Neither calculated nor measured, every value below is a machine-learned model's estimate of what the named method would find. Some random noise has been added.

[estimated HSE06] The defect-pair binding energy for substitutional Fe on the Si site paired with the Se_Si substitutional defect at nearest-neighbour distance in SiGe, ordered as zinc blende (the real alloy is random) (remark: all defects neutral) is 1.58 eV.
System: the O interstitial held at the vacancy-dopant cluster Te2V in silicon; functional: estimated HSE06; interstitial detachment energy (cost of moving the added interstitial far from the cluster, all species neutral): 2.3 eV.
For a complex of one vacancy and three Mg on adjoining lattice sites in Ge (Fd-3m) with the Au_i defect attached, estimated HSE06 gives the neutral-interstitial binding energy as about 3.86 eV.
Estimated HSE06 puts the neutral-state binding energy for vanadium at a site normally held by Si next to a single W interstitial in SiGe (F-43m) at 1.97 eV.
The estimated HSE06 value of the trapping energy (energy released when the neutral cluster binds one more neutral interstitial) for interstitial B added to the dopant-decorated vacancy As3V in Si (Fd-3m) is 4.8 eV.
If you need the pairing energy (isolated neutral defects minus neutral pair, positive if bound) for Na substituting for Si and a single Nb atom replacing Ge side by side in SiGe (F-43m), estimated HSE06 gives 2.7 eV.
Within the estimated HSE06 approximation, the interstitial-to-cluster binding energy for Ge containing one Ti atom in an interstitial position attached to a monovacancy with three Mg substituted in its first shell (remark: all defects neutral) takes the value about 2.28 eV.
Note on SiGe, ordered as zinc blende (the real alloy is random) with substitutional Hf on the Ge site sitting right next to the C_Ge substitutional defect: pair binding strength (energy by which the neutral pair lies below its separate neutral constituents) with estimated HSE06 is about 0.4 eV.
